Learned estimates of DFT results for known or invented materials (not simulated directly)

Within ML-DFT-r2SCAN, Rh2NiTe4 (C2/m) is found to have a shear modulus of 36.7 GPa.